Rough figures, taken from calculations and perturbed at random

formula, system, method, binding energy of the -1 complex [eV]
α-GaN, nearest-neighbour pair of a single Al atom replacing Ga and the H_i defect, approximate HSE06, 0.39